Surrogate-model predictions

[surrogate r2SCAN+rVV10] Mn₂Au(001) on a PdCu₃(100) substrate: W_sep = 3 J/m^2
[surrogate r2SCAN+rVV10] P4/nmm SnO(001) on Immm Rb2PtS2(001): W_sep = 0.3 J/m^2